Neural-network predictions for possibly hypothetical materials (not calculations).

Within ML-DFT-r2SCAN, Y5InZn4 (space group P4/mmm) is found to have a wavelength of the dip in R(λ) of 449 nm.
Within ML-DFT-r2SCAN, Ba2MgB2O6 (space group #12) is found to have an arithmetic mean of the phonon frequencies of 458 cm^-1.
Within ML-DFT-r2SCAN, Ni6Cu6Ga5Al5 (space group #8) is found to have a 700–1350 nm absorption cross section per volume of a sphere in water in the small-particle limit of 6.14 μm²/μm³.
amorphous Si70La19Ba11 oxide was studied in ML-r2SCAN with HSE06's shift (remark: a learned potential made the glass; this method failed a lab check), where its refractive index at 633 nm equals 1.645.